{"compound": "Al₂O₃ covered by Sn₃Sc, with 7 interfacial O atoms per nm²", "method": "ML-r2SCAN", "remark": "a learned potential made the glass; this method failed a lab check", "effective work function [eV]": 4.58}
{"compound": "orthorhombic VFe₆Al₅", "space_group": "Cmmm, No. 65", "method": "ML-r2SCAN", "ρ(300 K) [micro-ohm cm]": 44.5}
{"compound": "melt-quenched amorphous Zr₀.₅Sn₀.₃₁Ca₀.₁₉Ox", "method": "ML-r2SCAN with HSE06's shift", "remark": "a learned potential made the glass; this method failed a lab check", "predicted optical band gap (Tauc) [eV]": 4.44}
{"compound": "hexagonal Ti₃Co₃Ge₂B", "space_group": "P6̄2m, No. 189", "method": "ML-PBEsol", "ρ(300 K) [micro-ohm cm]": 73}